Predictions of a model fitted to DFT for possibly hypothetical materials.

According to ML-r2SCAN with HSE06 band edges, Ta$_{2}$Ni on an AlGaN$_{2}$(0001) substrate (remark: this method failed a lab check) has an electron barrier of 1.08 eV.